Estimates, from a fitted model

# ML-estimated lattice constant a [nm]; ML-estimated Young's modulus [GPa]
NaNdH2Mo2O9 [P3121], 0.916 63
ScPdBi [F4̄3m], 0.650 109
KNiBr₃ [P6₃cm], 0.737 22.8
Rb₂NaFe₃F₁₂ [R3̄m], 0.688 57
LaMn12 [I4/mmm], 0.874 159
GaAsS₄ [I4̄], 0.5638 34.8
Mg₃InN [Pm3̄m], 0.4419 126
Li(SiIn)₂ [P4/mbm], 0.6078 70